Properties predicted by machine learning for real and hypothetical materials

Q: What does an ML model of a dielectric-dependent hybrid with spin–orbit coupling give for NaNbO3/BaZr0.5Sn0.5O3 on LaInO3(001) (remark: this method failed a lab check)?
A: The valence band offset ΔE_v (positive if lower in the second layer) is 0.70 eV.

Task: estimate the ML model of a dielectric-dependent hybrid with spin–orbit coupling result for β-In0.25Ga1.75O3/β-Al0.5In0.5GaO3 on β-Ga2O3(−201) (remark: this method failed a lab check).
Answer: valence band offset ΔE_v (positive if lower in the second layer) -0.27 eV

Task: estimate the ML model of a dielectric-dependent hybrid with spin–orbit coupling result for β-AlIn0.5Ga0.5O3/β-AlGaO3 on β-Al0.5Ga1.5O3(001) (remark: this method failed a lab check).
Answer: valence band offset ΔE_v (positive if lower in the second layer) 0.25 eV

Task: estimate the ML model of a dielectric-dependent hybrid with spin–orbit coupling result for the interface of KNbO3 with PbZrO3 on AgNbO3(001) (remark: this method failed a lab check).
Answer: valence band offset ΔE_v (positive if lower in the second layer) -0.90 eV

Q: What does an ML model of a dielectric-dependent hybrid with spin–orbit coupling give for NaSbO3/BaTiO3 on La0.5Y0.5AlO3(001) (remark: this method failed a lab check)?
A: The valence band offset ΔE_v (positive if lower in the second layer) is -1.40 eV.

Task: estimate the ML model of a dielectric-dependent hybrid with spin–orbit coupling result for the interface of β-In0.25Al0.75GaO3 with β-Al0.5In0.25Ga1.25O3 on β-Al0.25Ga1.75O3(010) (remark: this method failed a lab check).
Answer: valence band offset ΔE_v (positive if lower in the second layer) -0.08 eV

Task: estimate the ML model of a dielectric-dependent hybrid with spin–orbit coupling result for the interface of BaTi0.25Hf0.75O3 with Pb0.5Ba0.5HfO3 on Ca0.5Pb0.5SnO3(001) (remark: this method failed a lab check).
Answer: valence band offset ΔE_v (positive if lower in the second layer) -0.78 eV

Task: estimate the ML model of a dielectric-dependent hybrid with spin–orbit coupling result for the interface of β-Al1.25In0.25Ga0.5O3 with β-In0.25Al0.75GaO3 on β-Ga2O3(010) (remark: this method failed a lab check).
Answer: valence band offset ΔE_v (positive if lower in the second layer) -0.16 eV

Q: What does an ML model of a dielectric-dependent hybrid with spin–orbit coupling give for the interface of β-In0.25Al0.75GaO3 with β-Ga1.5Al0.5O3 on β-Al0.5In0.5GaO3(010) (remark: this method failed a lab check)?
A: The valence band offset ΔE_v (positive if lower in the second layer) is -0.08 eV.

Q: What does an ML model of a dielectric-dependent hybrid with spin–orbit coupling give for the interface of Pb0.5Ba0.5TiO3 with PbHfO3 on SrHf0.25Sn0.75O3(001) (remark: this method failed a lab check)?
A: The valence band offset ΔE_v (positive if lower in the second layer) is -0.07 eV.

Q: What does an ML model of a dielectric-dependent hybrid with spin–orbit coupling give for the interface of β-Al1.25In0.5Ga0.25O3 with β-Ga0.75Al1.25O3 on β-Ga2O3(−201) (remark: this method failed a lab check)?
A: The valence band offset ΔE_v (positive if lower in the second layer) is 0.39 eV.

Q: What does an ML model of a dielectric-dependent hybrid with spin–orbit coupling give for the interface of YGaO3 with BiScO3 on SrTiO3(001) (remark: this method failed a lab check)?
A: The valence band offset ΔE_v (positive if lower in the second layer) is -1.12 eV.

Q: What does an ML model of a dielectric-dependent hybrid with spin–orbit coupling give for β-Al0.75In0.5Ga0.75O3/β-In0.25Ga1.75O3 on β-Al1.5In0.5O3(−201) (remark: this method failed a lab check)?
A: The valence band offset ΔE_v (positive if lower in the second layer) is 0.15 eV.

Task: estimate the ML model of a dielectric-dependent hybrid with spin–orbit coupling result for the interface of β-Ga0.75Al1.25O3 with β-In0.25Al0.75GaO3 on β-Al0.25Ga1.75O3(−201) (remark: this method failed a lab check).
Answer: valence band offset ΔE_v (positive if lower in the second layer) -0.35 eV

Q: What does an ML model of a dielectric-dependent hybrid with spin–orbit coupling give for the interface of β-In0.5Al0.5GaO3 with β-Ga1.75Al0.25O3 on β-Al1.25In0.5Ga0.25O3(−201) (remark: this method failed a lab check)?
A: The valence band offset ΔE_v (positive if lower in the second layer) is 0.37 eV.

Q: What does an ML model of a dielectric-dependent hybrid with spin–orbit coupling give for the interface of β-AlGaO3 with β-Al0.5In0.25Ga1.25O3 on β-In0.5Ga1.5O3(001) (remark: this method failed a lab check)?
A: The valence band offset ΔE_v (positive if lower in the second layer) is -0.12 eV.

Task: estimate the ML model of a dielectric-dependent hybrid with spin–orbit coupling result for β-Al0.5In0.5GaO3/β-Al0.5In0.25Ga1.25O3 on β-Al0.5In0.5GaO3(001) (remark: this method failed a lab check).
Answer: valence band offset ΔE_v (positive if lower in the second layer) 0.08 eV

Q: What does an ML model of a dielectric-dependent hybrid with spin–orbit coupling give for SrSnO3/SrZr0.75Hf0.25O3 on Sr0.5Pb0.5HfO3(001) (remark: this method failed a lab check)?
A: The valence band offset ΔE_v (positive if lower in the second layer) is -0.10 eV.

Task: estimate the ML model of a dielectric-dependent hybrid with spin–orbit coupling result for β-Al0.25In0.25Ga1.5O3/β-In0.25Ga1.75O3 on β-Al0.25In0.5Ga1.25O3(010) (remark: this method failed a lab check).
Answer: valence band offset ΔE_v (positive if lower in the second layer) 0.05 eV

Task: estimate the ML model of a dielectric-dependent hybrid with spin–orbit coupling result for LaScO3/AgNbO3 on LaAl0.25Sc0.75O3(001) (remark: this method failed a lab check).
Answer: valence band offset ΔE_v (positive if lower in the second layer) -0.89 eV

Q: What does an ML model of a dielectric-dependent hybrid with spin–orbit coupling give for the interface of β-In0.5Al0.5GaO3 with β-Ga1.75Al0.25O3 on β-Al0.75Ga1.25O3(−201) (remark: this method failed a lab check)?
A: The valence band offset ΔE_v (positive if lower in the second layer) is 0.49 eV.

Task: estimate the ML model of a dielectric-dependent hybrid with spin–orbit coupling result for the interface of Y0.5La0.5AlO3 with NaSbO3 on SrTiO3(001) (remark: this method failed a lab check).
Answer: valence band offset ΔE_v (positive if lower in the second layer) 0.59 eV

Task: estimate the ML model of a dielectric-dependent hybrid with spin–orbit coupling result for the interface of β-Ga1.5Al0.5O3 with β-In0.25Al0.75GaO3 on β-In0.25Ga1.75O3(−201) (remark: this method failed a lab check).
Answer: valence band offset ΔE_v (positive if lower in the second layer) -0.01 eV

Task: estimate the ML model of a dielectric-dependent hybrid with spin–orbit coupling result for SrTiO3/Sr0.5Pb0.5SnO3 on Ba0.5Pb0.5SnO3(001) (remark: this method failed a lab check).
Answer: valence band offset ΔE_v (positive if lower in the second layer) 0.06 eV